Values estimated by a neural network for possibly hypothetical materials (not simulated directly):

ML-r2SCAN run on KYO2(10-14) in No. 166, from the bulk band edges finished: CBM depth below vacuum = -0.22 eV
ML-r2SCAN run on La2Cu7Zn3 in No. 10 finished: R at λ = 633 nm = 70.6 %
ML-r²SCAN+rVV10 run on film of Au(001) on Ca-terminated orthorhombic perovskite-structured CaZrO3(010) (remark: this method failed a lab check) finished: contact angle θ = 110 degrees
ML-r2SCAN run on V3Cu6Ag4Pd2 in Immm finished: R at λ = 650 nm = 62.5 %
ML-r²SCAN+rVV10 run on Ca3LaY2Te6 in No. 12 finished: R at λ = 450 nm = 20.3 %
ML-HSE06 run on MgGaHoO4 in P-1 finished: electronic zero-frequency reflectivity R(0) = 0.085
ML-r2SCAN run on ThHfC2 in No. 10 finished: mean atomic volume = 16.0 Å3/atom
ML-r²SCAN + SOC run on Ba2Nb2O7 in No. 31 finished: spin-orbit-induced spin splitting in the valence band = 0.10 meV
ML-r2SCAN run on Ag2GePt8Au5 in No. 66 finished: rms electron group velocity at EF = 5.59 ×10⁵ m/s
ML-r²SCAN+rVV10 run on Pm-3n V3Ge(100) on P6/mmm ZrB2(10-11), fit 3 finished: work function of V3Ge minus that of ZrB2 = -0.30 eV
ML-r2SCAN run on ZrCuAl in No. 74 finished: elastic constant C44 = 82.5 GPa
ML-r2SCAN run on Ca2Cu7Zn3 in P2/m finished: DOS at the Fermi level = 0.401 per eV per atom